Surrogate-model predictions

Task: estimate the ML-r2SCAN result for amorphous Al2O3 with a crystalline Ta3ZrN4 metal gate, interfacial oxygen 2 nm⁻² (remark: a learned potential made the glass).
Answer: rigid work of separation 1.7 J m-2

Q: What does ML-r2SCAN give for amorphous ZrO2 with an InZn metal gate (remark: a learned potential made the glass)?
A: The rigid work of separation is 0.6 J m-2.

Q: What does ML-r2SCAN give for largely disordered La3Au on amorphous HfO2 (remark: a learned potential made the glass)?
A: The rigid work of separation is 3.6 J m-2.

Q: What does ML-r2SCAN give for amorphous HfSiO4 with a crystalline Pt3Ti metal gate (remark: a learned potential made the glass)?
A: The rigid work of separation is 1.9 J m-2.

Q: What does ML-r2SCAN give for amorphous ZrO2 with a Tl3Ta metal gate (remark: a learned potential made the glass)?
A: The rigid work of separation is 0.5 J m-2.

Task: estimate the ML-r2SCAN result for amorphous ZrO2 with a largely disordered Ca3Ni metal gate, interfacial oxygen 4.5 nm⁻² (remark: a learned potential made the glass).
Answer: rigid work of separation 3.5 J m-2

Task: estimate the ML-r2SCAN result for amorphous HfO2 with a Cr3Ag metal gate, interfacial oxygen 4.5 nm⁻² (remark: a learned potential made the glass).
Answer: rigid work of separation 2.4 J m-2

Task: estimate the ML-r2SCAN result for largely disordered Y3W on amorphous HfSiO4 (remark: a learned potential made the glass).
Answer: rigid work of separation 3.6 J m-2